Rough figures, taken from calculations and perturbed at random.

Here the ΔE<sub>seg</sub> (deepest site) for the Pd(Si) alloy at 400 K is given by approximate r²SCAN as -1.75 eV.
For Fd-3m YIr2(110) on Pnma GeS(001) (remark: this method failed a lab check: work of separation), the interfacial work of separation at the approximate r²SCAN+rVV10 level of theory is about 2.34 J/m^2.
The band offset shift (Al<sub>0.25</sub>Ga<sub>0.75</sub>As − GaAs) for Bi_As at the Al<sub>0.25</sub>Ga<sub>0.75</sub>As/GaAs(001) interface (1.56·10¹⁴ at./cm²), according to approximate HSE, is about 0.02 eV.
For Cu in an hcp Co matrix (T = 600 K), approximate r²SCAN gives the ΔE<sub>seg</sub> (deepest site) as 0.03 eV.
For the energy per unit area to separate the interface into unrelaxed slabs for SnO monolayer on a RhTe<sub>2</sub> electrode, the approximate r²SCAN+rVV10 value is about 0.76 J/m^2.
Property: conduction-band edge of WS<sub>2</sub> above that of WSeTe; system: 1L-WS<sub>2</sub>/1L-WSeTe; approximate r²SCAN+rVV10 with HSE06 band edges value: -0.9 eV.
